Machine-learning estimates, not calculations

We ran ML-estimated r2SCAN+rVV10 on ZrN (100) on ScAuSn (100) (remark: this method failed a lab check: work of separation) and found that its work of separation per unit area is 1.63 J/m2. We ran ML-estimated r2SCAN+rVV10 on CuBS2 (110) on monoclinic Al2O3 (100) and found that its work of separation per unit area is 0.33 J/m2.